According to ML-r2SCAN, the (210) surface plane of Ti3SnB (titanium tin boride) (Pm-3m) has an electron work function of 3.95 eV.
According to ML-r2SCAN, the Y–Ag antisite pair in Y9Be8Zn2Ag6Pd13 (C2/m) (charge: 0) has an antisite pair formation energy (nearby sites) of 1.48 eV.
At the ML-r2SCAN level, Lu3CoBS7 (P63) shows an effective hole mass of 2.93 m_0.
At the ML-r²SCAN+rVV10 level, Rb2SeI2Br4 (I4/m) shows a conduction-band effective mass of 0.35 m_0.
At the ML-r2SCAN level, MgPt2Ir (Imm2) shows a shear modulus of elasticity of 102 GPa.
According to an ML model of a learned potential, amorphous Si48Mg35Ta14Ti3 oxide has a density ρ of 3.43 g cm⁻³.
At the ML-r2SCAN level, ZnMnGeO4 (P-1) shows a high-frequency dielectric constant of 3.70.
According to an ML model of a dielectric-dependent hybrid with spin–orbit coupling, the BiScO3/K0.5Ag0.5Ta0.5Nb0.5O3 heterojunction on a (001) La0.5Y0.5ScO3 substrate (remark: this method failed a lab check) has a VBO (BiScO3 relative to K0.5Ag0.5Ta0.5Nb0.5O3) of 0.44 eV.